Approximate values from a learned model.

With ML-r²SCAN+rVV10 with HSE06 band edges, we obtain for the BaO-terminated cubic perovskite-structured BaTiO3(001)–Sn(100) interface a Schottky barrier to the conduction band of 1.17 eV. With ML-r²SCAN+rVV10 with HSE06 band edges, we obtain for a S-for-As substitution in SiAs2 (silicon diarsenide) (Pbam, no. 55) (in the growth that favours it most) (remark: further charges may be stable) a formation energy (E_F = E_g/2) of 1.03 eV. With ML-r2SCAN, we obtain for a film of YTe on InAlP2(001) an interface energy per unit area of -0.31 J m-2. Calculations on F on S's site in RuPS (P21/c) with ML-HSE06 (remark: further charges may be stable) yield a charge-state transition level (1+/0) referenced to the VBM of 0.42 eV. Calculations on Al3Ga2Y2 (C2/m, no. 12) with ML-r2SCAN yield a shear modulus of 57 GPa. Calculations on Cu migration by the vacancy mechanism in Sr2Cu2SeSF2 (P4mm) (charge: 1, path: the easiest) with ML-r²SCAN on a learned potential's paths yield an activation energy for migration of 0.27 eV. With ML-r2SCAN, we obtain for AlPt2Sc (P6_3/mmc, no. 194) a room-temperature resistivity of 23.2 μΩ-cm. Calculations on Ag2CdSiSeS3 (Cm) with ML-r²SCANh (remark: without LO-TO splitting) yield a highest optical phonon frequency at Γ of 504 cm-1. With ML-r²SCAN+U, we obtain for ZnMn2MgF12 (P-1, no. 2) a ΔE_f of -2.78 eV/atom. With ML-r²SCAN+rVV10, we obtain for Fe(110) on C-ended W2C(110) (ζ-Fe2N structure) (remark: this method failed a lab check) a reversible work per unit area to separate the interface into two free surfaces of 3.91 J m-2. With ML-r2SCAN, we obtain for the (100) surface of Sr16SnGe15O48 (Fm-3m) a surface energy γ of 1.28 J m-2. With ML-r²SCAN+rVV10, we obtain for a (121)-oriented RbSbTeO6 surface (Imma, no. 74) an ionization energy of 5.64 eV. Calculations on monolayer PdS2 on Cr(110) with ML-r²SCAN+rVV10 yield a work per unit area to rigidly separate the interface of 5.09 J m-2. With ML-DD-RSH-CAM, we obtain for F vacancy in Zr7Nb3Se7F21 (P212121) (remark: further charges may be stable) a charge-state transition level (0/1-) referenced to the VBM of 1.99 eV. Calculations on the (10-1) surface of AcInCIN3 (C2/c) with ML-r2SCAN yield a surface energy γ of 0.35 J m-2. With ML-r²SCAN+rVV10, we obtain for Sr4GeAs4 (P4_2/nmc, no. 137) (remark: without LO-TO splitting) a highest optical phonon frequency at Γ of 246 cm-1. With ML-r²SCAN+U, we obtain for Pt3O5 (P-1, no. 2) a shear modulus of 76 GPa. With ML-r²SCAN+rVV10, we obtain for a Ba2SnO4(001) (I4/mmm)/MgAl2C2(10-11) (P-3m1) junction, fit 3 (remark: this method failed a lab check) a work per unit area to separate the interface into two free surfaces of 1.09 J m-2. Calculations on Pt4Ni5 (I4/mmm, no. 139) with ML-r²SCAN+rVV10 yield a ΔE_f of -0.08 eV/atom. With ML-RPBE, we obtain for a (31-2)-oriented HfSn3O6 surface (C2/m, no. 12) a RPBE ΔE_ads(*H) of 0.15 eV. With ML-r2SCAN, we obtain for a MoBi/a-HfO2 stack (remark: a learned potential made the glass) an unrelaxed W_ad of 0.23 J m-2. With ML-r²SCAN+rVV10, we obtain for amorphous Hf87Si13 oxynitride with 12% N (remark: a learned potential made the glass) a Young's modulus of 146 GPa. Calculations on Sn3CuBeHfNaS8 (I-4, no. 82) with ML-r2SCAN yield an electronic contribution to the dielectric constant from r2SCAN of 7.83. With ML-r2SCAN, we obtain for the As_Se + Se_As antisite pair in Ba10As2Se7 (P2_1/c, no. 14) (charge: 0) a formation energy of a close antisite pair of 0.12 eV.